Estimated by a model fitted to DFT

| crystal | space group | case | method | remark | result |
|---|---|---|---|---|---|
| monoclinic ZrO2 | - | Zn on Zr's site next to interstitial Cu | ML-HSE06 | shallow levels aren't counted | energy of the +2/+1 transition above the valence band top 0.5 eV |
| polar orthorhombic HfO2 | - | interstitial N atom [-3] | ML-predicted r2SCAN | - | migration enthalpy 1.25 eV |
| α-GaN | - | nearest-neighbor pair of Ti replacing a Ga atom and Si replacing a Ga atom | ML-HSE06 | - | binding energy (Fermi level at the valence band's top) -0.43 eV |
| α-Al2O3 | - | complex of a P_O substitution and substitutional Sn on the Al sublattice | ML-estimated HSE06 | - | binding energy with pair and constituents neutral 3.82 eV |
| SiC | F-43m | W_C–V_C complex [-1], 3C | ML-r2SCAN | - | kinetic barrier to long-range diffusion 4.64 eV |